F on S's site in Sc2SeS2 (Immm) (in the growth that favours it most) was studied in ML-r2SCAN with HSE06 band edges (remark: further charges may be stable), where its E$_{form}$ (E$_{F}$ at midgap) equals 0.38 eV.
Within an ML model of the study of a defect (r2SCAN, against HSE06's band edges), As in an interstitial position (As$_{i}$) in BeCN$_{2}$ (I$\bar{4}$m2, No. 119) (remark: further charges may be stable) is found to have a defect formation enthalpy at mid-gap E$_{F}$ under the growth conditions most favourable to the defect of 6.32 eV.
Within ML-r2SCAN with HSE06 band edges, Sb on Ca's site in Ba3CaSi2 (Ibam) (in the growth that favours it most) (remark: further charges may be stable) is found to have an E$_{form}$ (E$_{F}$ at midgap) of 1.27 eV.
Within ML-r2SCAN+rVV10 with HSE06 band edges, Bi on the Te site (BiTe) in ordered ZnTe$_{0.5}$Se$_{0.5}$ (I$\bar{4}$2d, No. 122) (in the growth that favours it most) (remark: further charges may be stable) is found to have an E$_{form}$ (E$_{F}$ at midgap) of 1.11 eV.
A N vacancy defect (VN) in Al$_{2}$SiN$_{3}$ (P$\bar{1}$, No. 2) (in the growth that favours it most) was studied in ML-r2SCAN with HSE06 band edges (remark: further charges may be stable), where its E$_{form}$ (E$_{F}$ at midgap) equals 1.94 eV.
Within ML-r2SCAN+rVV10 with HSE06 band edges, Co on the W site (CoW) in WS$_{2}$ (R3m, No. 160) (in the growth that favours it most) (remark: further charges may be stable) is found to have an E$_{form}$ (E$_{F}$ at midgap) of 2.47 eV.
Co on the Ni site (CoNi) in TlNi$_{2}$GaO$_{6}$ (P$\bar{3}$1m, No. 162) was studied in an ML model of the study of a defect (r2SCAN, against HSE06's band edges) (remark: further charges may be stable), where its defect formation enthalpy at mid-gap E$_{F}$ under the growth conditions most favourable to the defect equals 0.22 eV.
A Se-on-As antisite (SeAs) in CuAsSe$_{2}$ (Pnma, No. 62) (in the growth that favours it most) was studied in ML-r2SCAN+rVV10 with HSE06 band edges (remark: further charges may be stable), where its E$_{form}$ (E$_{F}$ at midgap) equals 0.97 eV.
Li on the Zn site (LiZn) in ordered ZnTe$_{0.875}$S$_{0.125}$ (I$\bar{4}$3d, No. 220) was studied in an ML model of the study of a defect (r2SCAN, against HSE06's band edges, with one trapped carrier's self-interaction removed) (remark: further charges may be stable), where its defect formation enthalpy at mid-gap E$_{F}$ under the growth conditions most favourable to the defect equals -0.18 eV.
Within an ML model of the study of a defect (r2SCAN+rVV10, against HSE06's band edges), H in an interstitial position (H$_{i}$) in Cu$_{2}$MgGeTe$_{4}$ (I$\bar{4}$2m, No. 121) (remark: further charges may be stable) is found to have a defect formation enthalpy at mid-gap E$_{F}$ under the growth conditions most favourable to the defect of 1.75 eV.
Within ML-r2SCAN with HSE06 band edges, interstitial O (O$_{i}$) in In$_{4}$Bi$_{2}$O$_{9}$ (P2$_{1}$/c, No. 14) (in the growth that favours it most) (remark: further charges may be stable) is found to have an E$_{form}$ (E$_{F}$ at midgap) of 1.16 eV.
Within ML-r2SCAN with HSE06 band edges, Zr on the Tb site (ZrTb) in Tb$_{2}$HfS$_{5}$ (Pnma, No. 62) (in the growth that favours it most) (remark: further charges may be stable) is found to have an E$_{form}$ (E$_{F}$ at midgap) of 0.03 eV.